ML-r2SCAN gives the Ti3Sb/GaSb(001) contact an interfacial energy of 0.4 J/m2.
ML-r2SCAN gives Zr2Si on InGaAs2(110) an interfacial energy of 0.3 J/m2.
ML-r2SCAN predicts that the Sc3Si5/Ge(111) contact has an interfacial energy of 0.2 J/m2.
ML-r2SCAN predicts that the NbAu2/Si(110) contact, with Sc segregation has an interfacial energy of 0.4 J/m2.